## Al<sub>6</sub>Ag<sub>6</sub>Sb<sub>4</sub>Te<sub>11</sub>S<sub>7</sub> (I-4)
ML-r²SCAN shifted to the HSE06 gap results
absorption threshold for vertical transitions at α = 10 μm⁻¹: 2.1 eV

## FeVB<sub>2</sub> (I-4m2)
ML-r2SCAN meta-GGA results
elastic tensor component C<sub>11</sub>: 485 GPa

## Al<sub>2</sub>VZnSeS<sub>4</sub> (P-1), T = 300 K
ML-r²SCAN+rVV10 results
C<sub>V</sub>: 1.7 MJ/(m³ K)

## RbVSi3Cl4O7 (P-1)
ML-r²SCAN+rVV10 results
electron DOS mass m<sub>de</sub>: 12 m₀

## NaCrHf<sub>2</sub>O<sub>6</sub> (C2/c), (11-1) slab
ML-r²SCAN+U results
filled surface-state level above E<sub>v</sub>: 0.51 eV

## K<sub>3</sub>InAs<sub>2</sub>O<sub>6</sub> (P-3m1)
ML-r²SCAN+U results
hole DOS effective mass: 5 m₀

## Li4La2Zr3In3 (Pmmm)
ML-r2SCAN meta-GGA results
imaginary dielectric function ε<sub>2</sub> (interband only) at 0.75 eV: 43

## Fr<sub>3</sub>AcLa<sub>2</sub>Mo<sub>6</sub>O<sub>24</sub> (P-3m1)
ML-r²SCAN+U shifted to the HSE06 gap results
refractive index perpendicular to the c axis at 589 nm: 1.9

## Ta<sub>5</sub>Ru<sub>3</sub>C (P6<sub>3</sub>/mcm), neutral vacant Ru site
ML-r2SCAN meta-GGA results
change in total supercell magnetisation on introducing a vacancy: 0.00 Bohr magnetons

## ZrScCoGe<sub>4</sub>Pt<sub>3</sub> (P-4m2)
ML-r2SCAN meta-GGA results
logarithmic volume derivative of the magnetic moment: 4.1

## Ca<sub>3</sub>La<sub>2</sub>As<sub>4</sub> (C2/m)
ML-r²SCAN shifted to the HSE06 gap results
ideal solar cell efficiency for a 0.5 μm thick absorber with direct absorption only: 12 %

## Y<sub>4</sub>SiTeBi<sub>2</sub> (P2/m)
ML-r²SCAN+rVV10 results
width of the photon-energy range with hyperbolic dispersion: 0.00 eV

## CoPdZn6 (P4/mmm)
ML-r2SCAN meta-GGA results
reflectance at a wavelength of 650 nm: 61 %

## Hf<sub>2</sub>Ga<sub>3</sub>Cu (Fmmm)
ML-r2SCAN meta-GGA results
smallest eigenvalue of the unscreened plasma frequency tensor: 3.1 eV

## Y3CrLa12 (P4/mmm)
ML-r2SCAN meta-GGA results
reflectance at a wavelength of 633 nm: 65 %

## BaAu6Cu4 (P1)
ML-r2SCAN meta-GGA results
V/N: 18 Å³/atom

## MgTaRhZn (F-43m)
ML-r²SCAN shifted to the HSE06 gap results
absorption threshold for vertical transitions at α = 10 μm⁻¹: 1.5 eV

## RbAgO (I4/mmm), (001) slab
ML-r2SCAN meta-GGA results
predicted surface band gap: 1.6 eV

## Li<sub>5</sub>AgS<sub>3</sub> (C2/c)
ML-r²SCAN+rVV10 shifted to the HSE06 gap results
Abbe's number: 18

## As<sub>2</sub>BrClF<sub>16</sub> (C2/m)
ML-r²SCAN+rVV10 results
predicted direct gap E<sub>g</sub>^dir: 3.3 eV

## Ba<sub>2</sub>SrAg<sub>3</sub> (P4/mmm)
ML-r2SCAN meta-GGA results
imaginary dielectric function ε<sub>2</sub> (interband only) at 1 eV: 6

## Rb2BaSiO4 (P213)
ML-r²SCAN+rVV10 results
vibrational Helmholtz free energy at 100 K: 53 meV per atom

## struvite-type TlMgAsO<sub>4</sub>·6H<sub>2</sub>O
ML-r²SCAN+rVV10 shifted to the HSE06 gap results
Abbe's number: 47

## MgGeO<sub>3</sub> (Cmcm), interstitial H atom
ML-r²SCAN, against HSE06's band edges results
depth of the defect's deepest level from the nearer band edge: 0.43 eV